Compound & Space group & Method & Remark & Result \\
\hline
AlZnCuMg3Y3 & P-6 & ML-r²SCAN & - & energy of formation -0.3 eV per atom \\
BeTiP2O8 & C2/c & ML-r²SCAN & - & mean electron mass 6 electron masses \\
Ca-terminated CaSnO3(010)/RuAl(110) interface & - & ML-r2SCAN+rVV10 & this method failed a lab check & work of separation 1.1 J/m² \\
C16H14N2O4Ba & C2/c & ML-r2SCAN+rVV10 & - & mean electron mass 6 electron masses \\
hexagonal YSi2(10-11)/tetragonal Hf2Si(211) interface, lattice match 2 & - & ML-r2SCAN+rVV10 & this method failed a lab check & work of separation 2.8 J/m² \\
Pt18Hg3Cu9Fe2Hf4 & P21/c & ML-r²SCAN & - & plasma frequency 3.2 eV \\
Hf8NpSeS10 & I-4m2 & ML-r2SCAN+rVV10 & - & shear modulus 65 GPa \\
cubic HoTe(100)/body-centered cubic W(100) interface, lattice match 2 & - & ML-r2SCAN+rVV10 & this method failed a lab check & work of separation 2.6 J/m² \\